Formula	Theory	Remark	Work of separation [J/m²]
cubic lithium(110) on cubic zinc telluride (100), lattice match 2	ML-r2SCAN+rVV10	this method failed a lab check	1.48
P63/mmc Mg(0001) on Fm-3m Cu(111), fit 4	ML-r2SCAN+rVV10	this method failed a lab check	2.35
Fm-3m Co2FeAl(100) on Pnna SnWO4(010)	ML-r2SCAN+rVV10	this method failed a lab check	1.58
tetragonal palladium sulfide (110) on rhombohedral aluminum carbide (0001)	ML-r2SCAN+rVV10	this method failed a lab check	0.85